# Properties predicted by machine learning for real and hypothetical materials (not first-principles results)

Calculations on NiCoGa [P-3m1] with ML-r²SCAN, quasi-harmonic to first order yield a r²SCAN orientation-averaged coefficient of linear thermal expansion at 300 K of 13.1 ppm/°C.
With ML-r²SCAN, quasi-harmonic to first order, we obtain for rhombohedral AlAuO2 [R-3m] a r²SCAN orientation-averaged coefficient of linear thermal expansion at 300 K of 7.1 ppm/°C.
Calculations on triclinic C20H15ClN2O [P-1] with ML-r²SCAN, quasi-harmonic to first order yield a r²SCAN orientation-averaged coefficient of linear thermal expansion at 300 K of 21.1 ppm/°C.
With ML-r²SCAN, quasi-harmonic to first order, we obtain for hexagonal Ca2Ni5 [P-62c] a r²SCAN orientation-averaged coefficient of linear thermal expansion at 300 K of 13.2 ppm/°C.
Calculations on orthorhombic Cu2NiSe2 [Ibam] with ML-r²SCAN, quasi-harmonic to first order yield a r²SCAN orientation-averaged coefficient of linear thermal expansion at 300 K of 16.6 ppm/°C.
Calculations on tetragonal Mg2N5Ti2 [I4/m] with ML-r²SCAN, quasi-harmonic to first order yield a r²SCAN orientation-averaged coefficient of linear thermal expansion at 300 K of 8.4 ppm/°C.
With ML-DFT-r2SCAN, we obtain for hexagonal GeSrZn [P63/mmc] an average linear thermal expansion coefficient at 300 K of 14.9 ppm/°C.
With ML-r²SCAN, quasi-harmonic to first order, we obtain for La2RuSn4B4 [Fmmm] a r²SCAN orientation-averaged coefficient of linear thermal expansion at 300 K of 10.5 ppm/°C.
With ML-DFT-r2SCAN, we obtain for rhombohedral B4CrTi [R-3m] an average linear thermal expansion coefficient at 300 K of 5.7 ppm/°C.
With ML-r²SCAN, quasi-harmonic to first order, we obtain for orthorhombic MgNiO3 [Cmcm] a r²SCAN orientation-averaged coefficient of linear thermal expansion at 300 K of 8.1 ppm/°C.
Calculations on orthorhombic As2Ba9Se6 [Cmcm] with ML-r²SCAN+rVV10, quasi-harmonic to first order yield a r²SCAN orientation-averaged coefficient of linear thermal expansion at 300 K of 14.1 ppm/°C.
With ML-r²SCAN, quasi-harmonic to first order, we obtain for trigonal Be2C2V [P-3m1] a r²SCAN orientation-averaged coefficient of linear thermal expansion at 300 K of 7.7 ppm/°C.
With ML-DFT-r2SCAN, we obtain for tetragonal Ni4P4V5 [I4/m] an average linear thermal expansion coefficient at 300 K of 9.3 ppm/°C.
Calculations on orthorhombic IrNd3O7 [Ima2] with ML-r²SCAN, quasi-harmonic to first order yield a r²SCAN orientation-averaged coefficient of linear thermal expansion at 300 K of 6.7 ppm/°C.
Calculations on rhombohedral O7Te2Y2 [R-3c] with ML-DFT-r2SCAN yield an average linear thermal expansion coefficient at 300 K of 6.2 ppm/°C.
With ML-DFT-r2SCAN, we obtain for orthorhombic FeP2Ta [Pnma] an average linear thermal expansion coefficient at 300 K of 8.3 ppm/°C.
Calculations on tetragonal CaOsRuSn2 [I-4m2] with ML-r²SCAN, quasi-harmonic to first order yield a r²SCAN orientation-averaged coefficient of linear thermal expansion at 300 K of 8.9 ppm/°C.
With ML-r²SCAN, quasi-harmonic to first order, we obtain for orthorhombic BRh [Pnma] a r²SCAN orientation-averaged coefficient of linear thermal expansion at 300 K of 7.3 ppm/°C.
With ML-r²SCAN+rVV10, quasi-harmonic to first order, we obtain for Cs2HgSiS4 [P21/c] a r²SCAN orientation-averaged coefficient of linear thermal expansion at 300 K of 28.0 ppm/°C.
With ML-DFT-r2SCAN, we obtain for Ba3ZnPtO6 [R-3c] an average linear thermal expansion coefficient at 300 K of 13.3 ppm/°C.
With ML-r²SCAN, quasi-harmonic to first order, we obtain for rhombohedral ordered Ta0.5Nb0.5N [R-3m] a r²SCAN orientation-averaged coefficient of linear thermal expansion at 300 K of 6.6 ppm/°C.
With ML-r²SCAN+rVV10, quasi-harmonic to first order, we obtain for orthorhombic Bi2In4Mg [Cmmm] a r²SCAN orientation-averaged coefficient of linear thermal expansion at 300 K of 22.1 ppm/°C.
Calculations on Rh3As2 [P-3m1] with ML-r²SCAN, quasi-harmonic to first order yield a r²SCAN orientation-averaged coefficient of linear thermal expansion at 300 K of 9.9 ppm/°C.
With ML-DFT-r2SCAN, we obtain for hexagonal NTa [P-6m2] an average linear thermal expansion coefficient at 300 K of 4.1 ppm/°C.